Q: What does ML-r2SCAN+rVV10 with HSE06 band edges give for cubic Rb$_2$O(110) on a monoclinic La$_2$Si$_2$O$_7$(011) substrate?
A: The valence offset (film less substrate) is 2.45 eV.

Task: estimate the ML-r2SCAN+rVV10 with HSE06 band edges result for I4/mmm XeF2(101) on Pnma SrHfO3(010).
Answer: valence offset (film less substrate) -1.76 eV

Q: What does ML-r2SCAN+rVV10 with HSE06 band edges give for cubic CaS(100) on a zinc-blende BN(110) substrate?
A: The valence offset (film less substrate) is 2.15 eV.

Q: What does ML-r2SCAN+rVV10 with HSE06 band edges give for Pm-3m BaSnO3(100) on Pnma BeAl2O4(010)?
A: The valence offset (film less substrate) is 0.67 eV.

Q: What does ML-r2SCAN+rVV10 with HSE06 band edges give for orthorhombic perovskite BaTiO$_3$(100) on a tetragonal ZnSnP$_2$(110) substrate?
A: The valence offset (film less substrate) is -2.23 eV.

Q: What does ML-r2SCAN+rVV10 with HSE06 band edges give for Fm-3m RbBr(100) on Fm-3m HfO2(110)?
A: The valence offset (film less substrate) is -0.53 eV.

Task: estimate the ML-r2SCAN+rVV10 with HSE06 band edges result for tetragonal PdS(110) on a SiC(100) (F$\bar{4}$3m) substrate.
Answer: valence offset (film less substrate) 0.83 eV

Q: What does ML-r2SCAN+rVV10 with HSE06 band edges give for InSe(0001) (P$\bar{6}$m2) on an orthorhombic antiperovskite Ba$_3$GeO(010) substrate?
A: The valence offset (film less substrate) is -1.19 eV.